Estimates, from a fitted model

Columns: ML-estimated band gap energy [eV]; ML-estimated Young's modulus [gigapascals]; ML-estimated enthalpy of formation [eV/atom]
Zn0.7Hg0.3Se: 1.34 63 -0.65
K0.06Ag0.94TbSe2: 1.72 63 -1.38
Re0.9Hf0.1Cl4: 1.50 19.5 -0.87
Ba0.32Sr1.68ZnWO6: 3.64 146 -2.72
Ge2SeS3: 2.84 28.1 -0.43
K2 S4 Sc1 Sr1: 3.20 57 -1.96
Gd1.4Sc0.6Se3 (Cmcm): 1.10 82 -2.04
O6 Sb1 Sc1 Zn2 (P21/c): 3.78 219 -2.32
AlAs3N3Br3Cl6: 3.09 15.0 -0.56
Br1 Cl7 Rb2 Zr1: 3.50 16.6 -1.97
K1 Tb1 Te4: 0.92 40.2 -1.06
Br4 Er1 S1 Y1: 3.58 34.0 -2.19
Rb4CuGe0.04Si1.96O7: 2.83 57 -2.35
AgAs3O5: 3.07 38.1 -1.15
K0.3Rb0.7H: 4.65 21.1 -0.27
CsCe2AgSe4 (Cmcm): 1.65 44.4 -1.74
Zn0.99Cd0.01Te: 2.26 60 -0.60
Ca3 Cd1 Te4: 2.36 53 -1.45
Sr2DyNbO6 (Fm-3m): 3.86 192 -3.40
H1 Na1 Se1: 3.58 21.5 -0.70
Cs0.7K0.3SmTe2: 2.13 39.3 -1.60
H4 In1 O6 Ta1: 4.25 107 -1.82
Li0.45Ag0.55GaSe2: 2.20 50.0 -0.76
Ru0.98Ir0.02As2: 0.82 261 -0.38
Ni1 O6 Te1 Zn2: 3.18 176 -1.52
Ba4 Ge1 N3 Sb1: 0.85 54 -0.86
Na2.94K0.06HoSi2O7: 5.82 104 -3.00
Cs2AgSb: 1.38 16.6 -0.45
Al2 La3 P5: 1.04 98 -1.35
Mg2 Se4 Sn1: 1.77 58 -1.01
SnZr0.72Ti0.28Se3: 0.84 45.3 -1.02
K1 O6 P1 W1: 3.69 100 -2.41